Rough figures, taken from calculations and perturbed at random

According to approximate DFT-HSE06, migration of the Zr interstitial in corundum aluminium oxide (net charge +4) (remark: 2 of the search's elastic bands or relaxations gave no result, which could hide a lower path) has an energy barrier for three-dimensional migration of 4.43 eV.